Surrogate-model predictions

Task: estimate the estimated HSE06 result for Zn on Zr's site next to a vacancy of O in monoclinic ZrO2.
Answer: binding energy (positive if they attract) (Zn_Zr(-2) + v_O(0) → Zn_Zr–v_O(-2)) 0.89 eV

Task: estimate the estimated HSE06 result for a nearest-neighbor pair of a vacancy on the O site and S in place of one O atom in bixbyite In2O3 (remark: shallow levels aren't counted).
Answer: energy of the +4/+2 transition above the valence band top 0.95 eV

Task: estimate the ML-estimated HSE06 result for the first-neighbour pair formed by an extra F atom between lattice sites and the Se_O substitutional defect in theta-Al2O3 in C2/m (remark: shallow levels aren't counted).
Answer: E_C − ε(+1/-1) 4.13 eV

Task: estimate the ML-estimated HSE06 result for the S_C-H_i complex in 3C-SiC (remark: shallow levels aren't counted).
Answer: ε(+3/+1) − E_V 0.58 eV

Task: estimate the ML-estimated HSE06 result for a single As atom replacing O and Ti occupying one Hf site on neighbouring sites in monoclinic HfO2 in P21/c.
Answer: binding energy evaluated at the conduction band's bottom -0.13 eV

Task: estimate the estimated HSE06 result for a Cu_Ge substitution paired with substitutional tungsten on the germanium sublattice in rutile GeO2 in P42/mnm.
Answer: binding energy, neutral complex from neutral partners 5.76 eV

Task: estimate the ML-HSE06 result for N on Se's site next to Sn on W's site in 2H-WSe2 in P63/mmc.
Answer: pair binding energy (N_Se(-1) + Sn_W(-2) → N_Se–Sn_W(-3)) -0.74 eV

Q: What does ML-estimated HSE06 give for substitutional As on the O site next to As occupying one Si site in α-quartz SiO2?
A: The binding energy of the pair in charge state -2 is 0.32 eV.

Task: estimate the ML-estimated HSE06 result for an extra, interstitial Ni atom beside Zn in place of one Al atom in wurtzite AlN in P63mc (remark: shallow levels aren't counted).
Answer: transition level above valence band (+1/0) 1.84 eV

Task: estimate the ML-estimated HSE06 result for the C_Ga-Nb_Ga pair in wurtzite GaN.
Answer: binding energy for E_F pinned at the conduction band's bottom 1.01 eV

Q: What does ML-r2SCAN give for mobile interstitial N in charge state +1 in bixbyite Y2O3?
A: The kinetic barrier to long-range diffusion is 1.74 eV.

Q: What does ML-HSE06 give for the Ti-on-Ga substitution next to the Si-on-O substitution in β-Ga2O3 (remark: shallow levels aren't counted)?
A: The transition level above valence band (+5/+3) is 1.8 eV.